crystal & symmetry & method & free-carrier plasma frequency [eV] \\
\hline
Pd₆Bi₁₁Ni₃TlHf & #156 & ML-r²SCAN & 3.9 \\
PbSi & #63 & ML-r²SCAN & 6.1 \\